Estimated by a model fitted to DFT

[ML-r2SCAN+rVV10] LaGa2 (10-11) with a MgPd (100) overlayer: interfacial work of separation = 2.7 J/m^2
[ML-r2SCAN+rVV10] R-3c Ni3C(01-12) on I41/amd Sn(110): interfacial work of separation = 3.1 J/m^2